Output of a DFT surrogate for known or invented materials:

Tl2TcF6 (P-3m1)
functional: ML-DFT-r2SCAN
mh: 20.4 mₑ

K3NdCl6 (R-3), (10-17) surface
functional: ML-r2SCAN+rVV10
remark: 4f levels left out
IP: 6.74 eV

trigonal As2BaSr2 (P-3m1), arsenic on the strontium site
functional: ML-r2SCAN with HSE06 band edges
remark: further charges may be stable
(0/-1) defect level above the top of the valence band: 1.20 eV

hexagonal Al2CGe (P6_3/mmc)
functional: ML-r2SCAN+rVV10, quasi-harmonic to first order
mean linear thermal expansion coefficient at 300 K from r2SCAN: 9.4 ppm/°C